1. BaAu2Bi4 (Cmmm), (110) face: ML-DFT (r2SCAN) E_vac − E_F 3.63 eV
2. WC4 (P63/mmc), (10-10) face: ML-DFT (r2SCAN) E_vac − E_F 5.10 eV
3. VRhAg (P213), (100) face: ML-RPBE E_vac − E_F 4.09 eV
4. LaCo2 (Imma), (112) face: ML-DFT (r2SCAN) E_vac − E_F 2.85 eV